Machine-learning estimates for possibly hypothetical materials (not first-principles results).

1. WFe2B2 (P42/mnm): ML-DFT-r2SCAN predicted VBM–CBM gap 0.00 eV
2. Sn(NH2)2F2 (Cm), (10-2) surface: ML-r2SCAN+rVV10 surface formation energy 0.49 J/m2
3. Cs2AuZn (R3m, No. 160), (11-23) face: ML-DFT-r2SCAN vacuum work function 1.98 eV
4. InClF2 (C2/m, No. 12): an ML model of an optimally tuned hybrid with spin-orbit coupling predicted VBM–CBM gap 6.80 eV
5. P-3m1 Ta2C(0001) on I41/amd LuVO4(100): ML-r2SCAN+rVV10 with HSE06 band edges (remark: this method failed a lab check) electron injection barrier 0.45 eV
6. Cd5OS4 (Cmc21, No. 36): ML-DD-r2SCANH with spin-orbit coupling predicted VBM–CBM gap 2.20 eV
7. KMnAs2O7 (P2/c), at 300 K: ML-r2SCAN+U isotopically pure lattice thermal conductivity 1.52 W/(m K)
8. Ge3PPd8Pt8 (Ccc2, No. 37), (110) face: an ML model of the study of adsorption in HSE06+D4 (starting from r2SCAN's structures) adsorption energy of oxygen from HSE06 with the D4 dispersion correction 1.11 eV
9. Y3PS3 (R3c, No. 161), N atom occupying a S lattice site (N_{S}), in the growth that favours it most: ML-r2SCAN with HSE06 band edges (remark: further charges may be stable) ΔHf (EF = E_VBM + Eg/2) 1.56 eV
10. CrI2 (C2/m, No. 12), (100) face, from the bulk band edges: ML-r2SCAN+U+rVV10 ionization energy 5.67 eV
11. Rh2PtB2 (Pmma, No. 51), (110) face: ML-DFT-r2SCAN vacuum work function 5.01 eV
12. interface of NaNbO3 with PbTiO3, (001) orientation, at the in-plane lattice constant of Ba0.5Sr0.5TiO3: an ML model of a dielectric-dependent hybrid + spin-orbit coupling (remark: this method failed a lab check) VBO (NaNbO3 − PbTiO3) -1.11 eV
13. a-ZrO2–Re3Sr interface: ML-DFT-r2SCAN (remark: a learned potential made the glass; this method failed a lab check) effective work function 3.52 eV
14. Ba2CuRhO6 (Ama2, No. 40): ML-DFT-HSE06 electronic contribution to the dielectric constant 7.23
15. MgCdGe (Imm2, No. 44): ML-r2SCAN, quasi-harmonic to first order mean linear thermal expansion coefficient at 300 K from r2SCAN 19.8 10⁻⁶/K
16. melt-quenched amorphous 32.5Ta2O5-30.1La2O3-37.4TiO2 (mol%): ML-r2SCAN+rVV10 (remark: a learned potential made the glass) density ρ 6.61 g/cm^3
17. PLaB4 (P6/mmm, No. 191): ML-DFT-r2SCAN shear modulus G 125 GPa
18. V3WMo4 (P4/mmm, No. 123), (201) face: ML-DFT-r2SCAN surface formation energy 3.32 J/m2
19. ZnAl2HfN4 (Pc, No. 7): ML-DFT-r2SCAN (remark: without LO-TO splitting) highest phonon wavenumber at q = 0 (without LO–TO splitting) 787 cm⁻¹
20. interface of InAlP (6.25% In) with GaAs, (001) orientation, at the in-plane lattice constant of Si: ML-HSE06 + spin-orbit coupling (remark: this method failed a lab check) CBO (GaAs − In0.0625Al0.9375P) 0.39 eV
21. PaW2 (I4/mmm, No. 139): ML-r2SCAN, quasi-harmonic to first order mean linear thermal expansion coefficient at 300 K from r2SCAN 5.7 10⁻⁶/K
22. a-ZrO2–crystalline Hf3V interface: ML-DFT-r2SCAN (remark: a learned potential made the glass) unrelaxed work of separation 4.74 J/m2
23. Ba8H7Se4Cl (C2/c, No. 15), temperature: 300: ML-DFT-r2SCAN r2SCAN-BTE orientationally averaged lattice thermal conductivity at 300 K in the isotopically pure limit 1.96 W/(m K)
24. CaAgIn (P-62m, No. 189): ML-r2SCAN, from the Fermi surface mean plasma frequency 4.62 eV